Source of all values: a machine-learned model estimating the named method's output, not calculations or measurements. Some random noise has been added.

Surrogate HSE06 neutral binding energy (referenced to the two isolated neutral defects, positive if pairing is favoured) for Sn on the B sublattice with a single Al interstitial as its nearest neighbour in BN (F-43m): about 0.23 eV.
For a complex of one Li atom in place of a host Si atom and substitutional Mg on the Si site at nearest-neighbour separation in 3C-SiC, the surrogate HSE06 defect-pair binding energy (all species neutral, positive for attraction) is 0.1 eV.
Entry for the 1NN complex of the Mo interstitial with Hf at a site normally held by Ti in TiO2 (P42/mnm) (remark: all defects neutral): surrogate HSE06 pairwise binding energy = 0.6 eV.
If you need the defect-pair binding energy for the nearest-neighbour pair of one Sb atom in place of a host O atom and one Zr atom in place of a host In atom in crystalline InGaZnO4, with Ga and Zn ordered in rows (remark: all defects neutral), surrogate HSE06 gives 0.5 eV.
